Estimates, from a fitted model

Table. ML-estimated forbidden gap [electron-volts].
K$_{0.8}$Na$_{0.2}$SbZn: 0.87
Cu$_{2.07}$Zn$_{1.06}$Ge$_{0.86}$Si$_{0.092}$Sn$_{0.008}$Se$_{4}$: 1.44
Ca$_{0.9}$Sn$_{0.1}$Se: 2.99
CsEuSiSe$_{4}$: 1.51
Li$_{2}$In$_{2}$GeTe$_{6}$: 1.21
Ca$_{0.2}$Eu$_{0.8}$Mg$_{2}$Bi$_{2}$: 0.27
GaC$_{0.99}$O$_{0.01}$: 1.84
AlAs$_{0.54}$Sb$_{0.46}$: 1.68
Na$_{2}$Ta$_{4}$Te$_{4}$O$_{19}$: 4.13
Ba$_{2}$ZnI$_{2}$O$_{2}$: 4.30
Na$_{2}$TiO$_{3}$: 4.18
Hg$_{6}$As$_{10}$S$_{21}$: 2.08
SnS$_{0.95}$O$_{0.05}$: 1.14
Cd$_{0.05}$Zn$_{0.95}$S: 3.52
Na$_{0.03}$Ag$_{0.97}$I: 2.72
Dy$_{3}$AlFe$_{6}$Te$_{15}$: 0.08
TmGaAs$_{4}$S$_{9}$: 2.00
BiN$_{0.75}$As$_{0.25}$ (R3m): 0.58
CsInNa$_{0.08}$S$_{6}$Sn$_{1.92}$: 2.49
CsLa2CuTe2.8Se1.2: 1.35
SmAgTe2: 1.11
SrAgCO3F: 4.23
K$_{3}$Ta$_{2}$Ag$_{3}$O$_{8}$: 3.04
Ag$_{2}$H$_{12}$C$_{3}$O$_{3}$Cl$_{2}$P$_{6}$: 3.83
As4H22PbN4O18 (C2/c): 4.23
In$_{4}$H$_{19}$Cs$_{19}$Cd$_{7}$N$_{4}$O$_{1.9}$Se$_{17.1}$: 2.20
Tl$_{2}$SeBr$_{6}$: 2.04
Li$_{3}$YN$_{2}$: 2.28
Br$_{3}$P$_{2}$S$_{9}$Tb$_{5}$: 2.53
K$_{2}$CuO$_{2}$: 1.67
Cu2S5: 1.45
Sn0.87Cr0.13O2: 3.50